Ga0.875In0.125N–AlN heterointerface (substrate: GaN(0001)) by ML-HSE06 with spin–orbit coupling (remark: this method failed a lab check) => hole barrier from the first layer into the second 0.68 eV
LaScO3–LaYO3 heterointerface (substrate: LaAl0.5Y0.5O3(001)) by an ML model of a dielectric-dependent hybrid with spin–orbit coupling (remark: this method failed a lab check) => hole barrier from the first layer into the second 0.06 eV
TiC (P-6m2), (10-10) surface by ML-RPBE => adsorption energy of O by RPBE -0.81 eV
LaMnS3 (Pbcm) by ML-r²SCAN => static permittivity 27.1
HoMoO4Br (P21/m) by ML-r²SCAN => mean electron mass 1.95 electron masses
Rb2RuO4 (P21/c) by ML-HSE06 => static permittivity 8.1
ordered K0.5Li0.5NbTeSe6 (P1) by ML-r²SCAN => electronic permittivity 9.1
TiP2O6I2 (P-3m1) by ML-r2SCAN+rVV10 (remark: without LO-TO splitting) => top optical phonon 1148 cm⁻¹
NaNH2 (P21/m), (1 0 -2) slab, from the bulk band edges by ML-HSE06 => ionization potential 4.69 eV
PdIn2Se4 (P4/mcc) by ML-r2SCAN and r2SCAN+rVV10 => static permittivity 11.2
CrRh6Zn (P4/mmm), (3 1 1) slab by ML-r²SCAN => work function 4.71 eV
BiGaO3–BaSn0.25Hf0.75O3 heterointerface (substrate: BaZrO3(001)) by an ML model of a dielectric-dependent hybrid with spin–orbit coupling (remark: this method failed a lab check) => hole barrier from the first layer into the second 1.13 eV